ML-hybrid DFT (HSE06) predicts that the (110) facet of Ca2HgMnNSe3 (#121) (from the bulk band edges) has an ionization potential of 5.29 eV.
ML-r2SCAN+U gives the (100) facet of F15LaMn3Sr2 (#32) (from the bulk band edges) an ionization potential of 6.64 eV.
ML-hybrid DFT (HSE06) gives the (001) facet of AcH5Os (#63) (from the bulk band edges) an ionization potential of 4.63 eV.
ML-hybrid DFT (HSE06) predicts that the (-113) facet of Ca4GeP4 (#2) (from the bulk band edges) has an ionization potential of 3.97 eV.
ML-DFT (r2SCAN) gives the (122) facet of Al2O14P4Sr (#2) (from the bulk band edges) an ionization potential of 8.29 eV.
ML-DFT (r2SCAN) predicts that the (100) surface of Ac2Ti2O7 (Fd-3m) (from the bulk band edges) has an ionization potential of 5.28 eV.
ML-r2SCAN+U predicts that the (21-1) surface of Na3CoF6 (P21/c) (from the bulk band edges) has an ionization potential of 8.05 eV.
ML-hybrid DFT (HSE06) gives the (001) facet of N2S8Zr (#64) (from the bulk band edges) an ionization potential of 6.14 eV.
ML-r2SCAN+rVV10 predicts that the (112) facet of AgSeTl (#129) (from the bulk band edges) has an ionization potential of 4.59 eV.
ML-hybrid DFT (HSE06) predicts that the (010) facet of C20H22Cl2N2O6PdS2 (#2) (from the bulk band edges) has an ionization potential of 6.16 eV.
ML-hybrid DFT (HSE06) predicts that the (100) facet of Au2CaNa6O10Zn7 (#15) (from the bulk band edges) has an ionization potential of 4.50 eV.
ML-r2SCAN+rVV10 gives the (010) facet of Ga2GeNa2S6 (#43) (from the bulk band edges) an ionization potential of 6.43 eV.
ML-hybrid DFT (HSE06) gives the (01-11) facet of CuHo2KO4 (#164) (from the bulk band edges) (remark: 4f levels left out) an ionization potential of 4.47 eV.
ML-DFT (r2SCAN) predicts that the (100) surface of Sr3RhO4F (I4/mcm) (from the bulk band edges) has an ionization potential of 2.33 eV.
ML-hybrid DFT (HSE06) gives the (101) surface of BaMg2As2 (I4/mmm) (from the bulk band edges) an ionization potential of 4.19 eV.
ML-hybrid DFT (HSE06) predicts that the (001) surface of CaSn3F12 (P21) (from the bulk band edges) has an ionization potential of 8.34 eV.
ML-DFT (r2SCAN) predicts that the (010) facet of AgCd2InS4 (#31) (from the bulk band edges) has an ionization potential of 6.09 eV.
ML-r2SCAN+rVV10 predicts that the (-111) facet of H10La4Mn3N4O2S8 (#2) (from the bulk band edges) has an ionization potential of 4.65 eV.
ML-DFT (r2SCAN) predicts that the (201) facet of Bi6O12S (#12) (from the bulk band edges) has an ionization potential of 5.78 eV.
ML-DFT (r2SCAN) predicts that the (001) surface of LaNbO4 (I41/amd) (from the bulk band edges) has an ionization potential of 7.64 eV.
ML-hybrid DFT (HSE06) predicts that the (101) facet of Al2As4SnZn (#121) (from the bulk band edges) has an ionization potential of 5.33 eV.
ML-r2SCAN+rVV10 gives the (010) facet of In2(N2O4)(SeO3)2·4H2O (#2) (from the bulk band edges) an ionization potential of 7.94 eV.
ML-r2SCAN+U gives the (20-1) surface of Ra3CaO4 (C2/m) (from the bulk band edges) an ionization potential of 3.21 eV.
ML-DFT (r2SCAN) gives the (001) facet of GaLa2N3 (#15) (from the bulk band edges) an ionization potential of 4.25 eV.